Calculated results with some random noise added

| Formula | Symmetry | System | Functional | Remark | Result |
|---|---|---|---|---|---|
| zinc-blende CdTe | F-43m | vacancy left by a missing Te atom immediately neighbouring an interstitial H atom | approximate HSE06 | - | association energy for v_Te(+2) + H_i(+1) → v_Te–H_i(+3) -0.74 eV |
| monoclinic HfO2 | - | single Mg atom replacing Hf as a nearest neighbour of a single Li interstitial | approximate HSE06 | - | binding energy associated with Mg_Hf(-2) + Li_i(+1) → Mg_Hf–Li_i(-1) 1.49 eV |
| hexagonal GaN | - | nearest-neighbour pair of interstitial F and the C_N substitutional defect | approximate HSE06 | C_N–F_i(+1) can rearrange into a lower defect; the host may rearrange around C_N–F_i(+1); C_N–F_i can rearrange into a lower defect; F_i can rearrange into a lower defect | complex binding energy for total charge +1 2 eV |
| β-Ga2O3 | - | In on the Ga sublattice adjacent to the Li interstitial | approximate HSE06 | - | binding energy at E_F = mid-gap -0.21 eV |
| α-quartz SiO2 | - | Zr_Si substitutional defect as a nearest neighbour of the Na interstitial | approximate HSE06 | the host may rearrange around Zr_Si–Na_i(-1); the host may rearrange around Na_i(-1) | binding energy of the pair in charge state -1 1.25 eV |
| CaF2 | Fm-3m | nearest-neighbour pair of Na on the Ca sublattice and a single Na atom replacing Ca | approximate HSE06 | - | binding energy (positive if they attract) (Fermi level at the host's own trapped hole's level) 0.09 eV |
| monoclinic ZrO2 | P21/c | H at an interstitial site immediately neighbouring Nb substituting for Zr | approximate HSE06 | - | energy lowering upon pairing, Nb_Zr(+1) + H_i(-1) → Nb_Zr–H_i(0) 0.56 eV |
| 4H-SiC | P63mc | complex of magnesium on the silicon site and interstitial oxygen | approximate HSE06 | - | fixed-charge binding energy for Mg_Si(-1) + O_i(0) → Mg_Si–O_i(-1) 1.54 eV |